Note: every value here is a machine-learned estimate of the named method's result; none was calculated or measured. Some random noise has been added.

For the Ni/SiGe(110) heterointerface hosting B at a site normally held by Si (remark: an idealized interface), the surrogate r2SCAN segregation energy is -0.7 eV.
In the surrogate r2SCAN description of interstitial Ru at the Ge(110) face beneath a layer of W (remark: an idealized interface), the bulk-to-interface segregation energy is -2.99 eV.
Next is the Sn_Si substitutional defect at the boundary between Si(001) and a film of Ca5Ge3 (remark: an idealized interface), where surrogate r2SCAN puts the segregation energy per atom (most stable interface position minus a position inside the semiconductor) at -0.6 eV.
Property: bulk-to-interface transfer energy (dopant energy at the best interface site minus that in the semiconductor); system: the As-on-Ge substitution at the interface of Ge(111) with an overlayer of Lu3Si5 (remark: an idealized interface); surrogate r2SCAN value: about -1.94 eV.
The surrogate r2SCAN number for the dopant segregation energy (best interface site relative to the semiconductor interior, negative if the interface is preferred) of Se occupying one Si site at the interface of Si(111) with an overlayer of YCu2 (remark: an idealized interface) is -2.7 eV.
Next is N at an interstitial site at the interface of ScIn3 on Si(001) (remark: an idealized interface), where surrogate r2SCAN puts the bulk-to-interface segregation energy at -2.9 eV.
